Surrogate-model predictions for materials that may not exist

Q: What does ML-r2SCAN give for TiTl on amorphous ZrO2 with 7 O/nm² between them (remark: a learned potential made the glass; this method failed a lab check)?
A: The gate electrode EWF is 3.95 eV.

Q: What does ML-r2SCAN give for an Ir3Sr electrode on a-ZrO2 (remark: a learned potential made the glass; this method failed a lab check)?
A: The gate electrode EWF is 3.72 eV.

Task: estimate the ML-r2SCAN result for a Ga3Mg electrode on a-HfSiO4, with 7 O/nm² at the interface (remark: a learned potential made the glass; this method failed a lab check).
Answer: gate electrode EWF 4.32 eV

Task: estimate the ML-r2SCAN result for a HfRh electrode on a-SiO2 (remark: a learned potential made the glass; this method failed a lab check).
Answer: gate electrode EWF 3.93 eV